Machine-learning estimates, not calculations

film of NbP(101) on Pt5Se4(001) by ML-predicted r2SCAN+rVV10 -> ideal work of separation 1.8 J/m^2
film of BaZnO2(10-10) on Te(10-10) by ML-predicted r2SCAN+rVV10 -> ideal work of separation 0.7 J/m^2
film of VRh3(100) on CoCr2O4(100) by ML-predicted r2SCAN+rVV10 (remark: this method failed a lab check: work of separation) -> ideal work of separation 3.5 J/m^2
film of TiRe(110) on Cu(100) by ML-predicted r2SCAN+rVV10 -> ideal work of separation 4.5 J/m^2
film of RbCl(110) on cubic GaN(110) by ML-predicted r2SCAN+rVV10 -> ideal work of separation 0.7 J/m^2
P4/mmm CoPt(101) on I4/mmm Y2BiO2(101) by ML-predicted r2SCAN+rVV10 -> ideal work of separation 1.7 J/m^2
film of Ti2GaN(0001) on SrGa4(112) by ML-predicted r2SCAN+rVV10 -> ideal work of separation 3.1 J/m^2
film of VB2(10-12) on LaCuOSe(100) by ML-predicted r2SCAN+rVV10 (remark: this method failed a lab check: work of separation) -> ideal work of separation 1.7 J/m^2
film of Ta5N6(0001) on Ge2ON2(010) by ML-predicted r2SCAN+rVV10 (remark: this method failed a lab check: work of separation) -> ideal work of separation 3.3 J/m^2
film of CaGa4O7(100) on AgScSe2(10-12) by ML-predicted r2SCAN+rVV10 -> ideal work of separation 1.2 J/m^2
film of ZrTe3(001) on Rb2PtCl6(110) by ML-predicted r2SCAN+rVV10 (remark: this method failed a lab check: work of separation) -> ideal work of separation 0.2 J/m^2
film of NiSi2(110) on Ba3SiO5(112) by ML-predicted r2SCAN+rVV10 (remark: this method failed a lab check: work of separation) -> ideal work of separation 0.5 J/m^2
film of SiO2(001) [P4_12_12] on Cs2P3(001) by ML-predicted r2SCAN+rVV10 -> ideal work of separation 0.7 J/m^2
film of ZrRh3(111) on BP(110) by ML-predicted r2SCAN+rVV10 (remark: this method failed a lab check: work of separation) -> ideal work of separation 3.4 J/m^2
Pm-3m VTc(111) on Fm-3m SrF2(111) by ML-predicted r2SCAN+rVV10 (remark: this method failed a lab check: work of separation) -> ideal work of separation 1.7 J/m^2
film of B(10-11) on Mg4Nb2O9(0001) by ML-predicted r2SCAN+rVV10 -> ideal work of separation 2.5 J/m^2
film of V2GaC(0001) on NiMnSb(100) by ML-predicted r2SCAN+rVV10 -> ideal work of separation 4 J/m^2
film of orthorhombic CaSnO3(010) on SrHCl(001) by ML-predicted r2SCAN+rVV10 -> ideal work of separation 0.8 J/m^2
Fm-3m Pd(111) on P213 RhSi(100) by ML-predicted r2SCAN+rVV10 -> ideal work of separation 3.7 J/m^2
Ti-ended TiB2(0001) with a Sn(100) overlayer by ML-predicted r2SCAN+rVV10 (remark: this method has passed no lab check, and failed one on pairs that react) -> ideal work of separation 3.6 J/m^2
P63mc Ru7B3(10-10) on Pnma BaI2(001) by ML-predicted r2SCAN+rVV10 (remark: this method failed a lab check: work of separation) -> ideal work of separation 1.1 J/m^2
TiC(110) with an AgMg(110) overlayer by ML-predicted r2SCAN+rVV10 (remark: this method has passed no lab check, and failed one on pairs that react) -> ideal work of separation 2.7 J/m^2
film of Ti3Al(10-10) on TiGa3(101) by ML-predicted r2SCAN+rVV10 -> ideal work of separation 3.8 J/m^2
TaN-ended Ta2N(−12−11) with an Ag(001) overlayer by ML-predicted r2SCAN+rVV10 (remark: this method has passed no lab check, and failed one on pairs that react) -> ideal work of separation 2.7 J/m^2